Learned estimates of DFT results for possibly hypothetical materials (not simulated directly).

compound; space group; system; functional; remark; result
BaCa2InSi5Pt9; Immm; -; ML-r2SCAN; -; ω_p 3.40 eV
(010) Sr4As3F23 surface; No. 9; -; ML-r2SCAN; -; ionization potential 9.42 eV
HfSr2O4; No. 138; Hf-site Sc; an ML model of the study of a defect (r²SCAN, against HSE06's band edges, with one trapped carrier's self-interaction removed); further charges may be stable; defect formation energy E_f (E_F at midgap, most favorable chemical potentials) -0.33 eV
PtRb6Ge2O2S6; No. 63; -; ML-r2SCAN; -; effective mass (holes) 8.9 m0
amorphous Ti0.9Y0.1O2 on GaN; -; -; ML-r²SCAN with hybrid band edges; "a learned potential made the glass; this method failed a lab check"; electron injection barrier 0.67 eV
Cr(110)/monolayer SnSe2 contact; -; -; ML-r²SCAN+rVV10; -; rigid work of separation 6.41 J/m²
LaGaO3/KTaxNb1−xO3 (x = 0.25), coherently strained to (001)-oriented BaTiO3; -; -; an ML model of a dielectric-dependent hybrid+SOC; this method failed a lab check; valence band lineup (first layer measured from the second layer) -0.08 eV
CsGd2NbO6; C2/c; -; ML-r2SCAN; -; estimated band gap 3.92 eV
a-Si-Y-O-N (cation ratio Si:Y = 56:44, N/(N+O) = 0.8); -; -; ML-r2SCAN; a learned potential made the glass; static dielectric constant 14.8
SnSe; Pnma; Sb on Sn's site; ML-DD-RSH-CAM; further charges may be stable; (1+/0) level relative to the valence band maximum 0.98 eV
amorphous lanthanum lead hafnium oxide (Pb/(La+Pb+Hf) = 0.07, Hf/(La+Pb+Hf) = 0.05); -; -; ML-r²SCAN+rVV10; a learned potential made the glass; E-modulus 75 GPa
amorphous zirconium silicon titanium oxide (Zr0.49Si0.27Ti0.24O2); -; -; ML-r²SCAN+rVV10; a learned potential made the glass; E-modulus 109 GPa
Y4HfN5; Immm; -; ML-PBEsol; -; shear modulus G 143 GPa
platinum; No. 229; Sc in dilute solid solution; ML-r2SCAN; -; solution energy relative to the elemental solute -4.39 eV
PtGe contact on H-terminated diamond(111); -; -; ML-r²SCAN with HSE06 band edges; this method failed a lab check; E_c − E_F at the interface 4.81 eV
La2Ta2O7I2; P42/m; Ta and La on each other's sites, charge: 0; ML-r2SCAN; -; ΔE for site exchange of a nearby atom pair 5.19 eV